Estimated by a model fitted to DFT

{"compound": "wurtzite ZnO", "space_group": "P63mc", "system": "C on O's site next to Se on O's site", "method": "ML-estimated HSE06 hybrid DFT", "remark": "shallow levels aren't counted", "(2+/4+) CTL below the CBM [eV]": 2.19}
{"compound": "4H-SiC", "space_group": "P63mc", "system": "Ti on Si's site next to interstitial Li", "method": "estimated HSE06 hybrid DFT", "binding energy of the complex (positive means attraction) for Ti_Si^0 + Li_i^+ -> (Ti_Si-Li_i)^+ [eV]": 0.48}
{"compound": "zincblende ZnTe", "space_group": "F-43m, No. 216", "system": "vacancy-mediated titanium diffusion on the zinc sublattice, neutral", "method": "ML-estimated r2SCAN meta-GGA", "migration barrier [eV]": 1.4}
{"compound": "La2O3", "space_group": "P-3m1", "system": "Ni migration by the interstitial mechanism, hexagonal, charge +1", "method": "ML-predicted r2SCAN meta-GGA", "migration barrier [eV]": 0.68}
{"compound": "tungstenite (WS2)", "space_group": "P63/mmc, No. 194", "system": "(Se_S + C_i) complex", "method": "surrogate HSE06 hybrid DFT", "binding energy of the complex (positive means attraction) for Se_S^0 + C_i^0 -> (Se_S-C_i)^0 [eV]": 0.16}
{"compound": "wurtzite GaN", "system": "(La_Ga + Sn_Ga) complex", "method": "ML-estimated HSE06 hybrid DFT", "binding energy of the complex (positive means attraction) for Fermi level at the conduction band minimum [eV]": 0}
{"compound": "bixbyite In2O3", "space_group": "Ia-3", "system": "Zr on In's site next to interstitial Mn", "method": "ML-estimated HSE06 hybrid DFT", "remark": "shallow levels aren't counted", "(+/2+) CTL above the VBM [eV]": 2.16}
{"compound": "ceria (CeO2)", "system": "(Ca_Ce + Cl_O) complex", "method": "ML-estimated HSE06 hybrid DFT", "binding energy of the complex (positive means attraction) for Ca_Ce^0 + Cl_O^+ -> (Ca_Ce-Cl_O)^+ [eV]": 1.11}
{"compound": "zincblende GaAs", "system": "(Ta_Ga + Cu_i) complex", "method": "ML-estimated HSE06 hybrid DFT", "remark": "shallow levels aren't counted", "(-/+) CTL above the VBM [eV]": 1.3}
{"compound": "h-BN", "space_group": "P63/mmc", "system": "vacancy of N next to interstitial Li", "method": "ML-estimated HSE06 hybrid DFT", "binding energy of the complex (positive means attraction) for V_N^- + Li_i^+ -> (V_N-Li_i)^0 [eV]": 3.03}
{"compound": "monoclinic ZrO2", "space_group": "P21/c", "system": "interstitial Mn next to interstitial Ni", "method": "estimated HSE06 hybrid DFT", "binding energy of the complex (positive means attraction) for Mn_i^4+ + Ni_i^2+ -> (Mn_i-Ni_i)^6+ [eV]": -1.2}
{"compound": "θ-Al2O3", "space_group": "C2/m, No. 12", "system": "diffusion of interstitial magnesium, neutral", "method": "estimated r2SCAN meta-GGA", "migration barrier [eV]": 0.59}
{"compound": "magnesium oxide MgO", "space_group": "Fm-3m, No. 225", "system": "(In_Mg + P_Mg) complex", "method": "ML-estimated HSE06 hybrid DFT", "remark": "shallow levels aren't counted", "(-/0) CTL above the VBM [eV]": 5.64}
{"compound": "wurtzite AlN", "system": "(As_N + Si_Al) complex", "method": "ML-predicted HSE06 hybrid DFT", "binding energy of the complex (positive means attraction) for As_N^0 + Si_Al^- -> (As_N-Si_Al)^- [eV]": 1.28}
{"compound": "zircon-type ZrSiO4", "system": "(Cl_O + Ta_Si) complex", "method": "ML-predicted HSE06 hybrid DFT", "remark": "shallow levels aren't counted", "(+/2+) CTL below the CBM [eV]": 1.78}
{"compound": "InGaZnO4", "space_group": "P2/m", "system": "Zr on In's site next to interstitial O, an ordered alloy", "method": "estimated HSE06 hybrid DFT", "binding energy of the complex (positive means attraction) for neutral defects [eV]": 0.67}
{"compound": "sphalerite ZnSe", "system": "(O_Se + Zr_Zn) complex", "method": "ML-predicted HSE06 hybrid DFT", "binding energy of the complex (positive means attraction) for O_Se^0 + Zr_Zn^0 -> (O_Se-Zr_Zn)^0 [eV]": 0.48}
{"compound": "diamond-cubic Ge", "space_group": "Fd-3m, No. 227", "system": "(P_Ge + Ti_Ge) complex", "method": "ML-HSE06 hybrid DFT", "binding energy of the complex (positive means attraction) for P_Ge^+ + Ti_Ge^0 -> (P_Ge-Ti_Ge)^+ [eV]": 0.24}
{"compound": "diamond cubic Si", "space_group": "Fd-3m, No. 227", "system": "(Sc_Si + Se_Si) complex", "method": "ML-estimated HSE06 hybrid DFT", "binding energy of the complex (positive means attraction) for Sc_Si^- + Se_Si^+ -> (Sc_Si-Se_Si)^0 [eV]": 1.38}
{"compound": "hafnium zirconium oxide HfZrO4", "space_group": "Pc, No. 7", "system": "(Na_Hf + W_Hf) complex, an ordered alloy", "method": "ML-predicted HSE06 hybrid DFT", "binding energy of the complex (positive means attraction) for Na_Hf^0 + W_Hf^2+ -> (Na_Hf-W_Hf)^2+ [eV]": 0.36}
{"compound": "2H-WSe2", "space_group": "P63/mmc", "system": "N on Se's site next to Re on W's site", "method": "ML-estimated HSE06 hybrid DFT", "binding energy of the complex (positive means attraction) for Fermi level in the middle of the gap [eV]": 0.42}
{"compound": "α-quartz SiO2", "space_group": "P3221", "system": "B on Si's site next to Sb on Si's site", "method": "surrogate HSE06 hybrid DFT", "binding energy of the complex (positive means attraction) for B_Si^- + Sb_Si^+ -> (B_Si-Sb_Si)^0 [eV]": 1.48}
{"compound": "MoS2", "space_group": "P63/mmc", "system": "Be migration by the interstitial mechanism, bulk 2H, charge 0", "method": "ML-estimated r2SCAN meta-GGA", "migration barrier [eV]": 1.01}
{"compound": "zinc-blende SiGe", "space_group": "F-43m", "system": "Ca on Si's site next to N on Ge's site, an ordered alloy", "method": "ML-predicted HSE06 hybrid DFT", "binding energy of the complex (positive means attraction) for Ca_Si^0 + N_Ge^+ -> (Ca_Si-N_Ge)^+ [eV]": 1.83}